Source of all values: a machine-learned model estimating the named method's output, not calculations or measurements. Some random noise has been added.

Note on the Mg_Si substitutional defect placed at the a-Hf0.5Zr0.5O1.45N0.36-on-Si(100) interface (remark: an idealized interface; a learned potential made the glass): interface segregation energy (lowest-energy interface site minus semiconductor bulk site) with ML-predicted r²SCAN is about -2.36 eV.
Estimated interfacial segregation energy for an interface between NbB and Ge(111) containing the B_i defect (remark: an idealized interface) (ML-predicted r²SCAN): about -3.80 eV.
Modelling interstitial nitrogen at the junction of Re (hcp) and Si(110) (remark: an idealized interface) with ML-predicted r²SCAN, one finds that the dopant segregation energy is -2.3 eV.
The predicted segregation energy (dopant energy at the best interface site minus that inside the semiconductor) for an interface between PtGe2 (CaCl2 type) and Ge(100) containing the C_Ge substitutional defect (remark: an idealized interface), using ML-predicted r²SCAN, is about -0.6 eV.
ML-predicted r²SCAN best-site segregation energy for gold at an interstitial site at the boundary between SiGe3(001) and a film of a-Hf0.7Ga0.3O1.85 (remark: an idealized interface; a learned potential made the glass): about -0.9 eV.
For the YPb3 (relaxed from COD 1522335)/Ge(100) interface with a single iron interstitial (remark: an idealized interface), we find the ML-predicted r²SCAN interface segregation energy (referenced to the dopant inside the semiconductor, negative if the best interface site attracts it) to be about -2.4 eV.
Our ML-predicted r²SCAN estimate of the segregation energy (best interface site versus semiconductor bulk, negative values favour pile-up) for substitutional tin on the Si site at the interface of Si(110) with an overlayer of Pt (fcc) (remark: an idealized interface) is -0.5 eV.
If ML-predicted r²SCAN is used for the F_i defect sitting between the PdGe film and the Ge(100) surface (remark: an idealized interface), the resulting dopant segregation energy is -1.2 eV.
Checked the ML-predicted r²SCAN solute segregation energy (energy with the dopant at its preferred interface site less that with it in the semiconductor) for the F_i defect at an interface site in the a-Ta0.7La0.3O2.2/Si(100) stack (remark: an idealized interface; a learned potential made the glass) and got -2.1 eV.
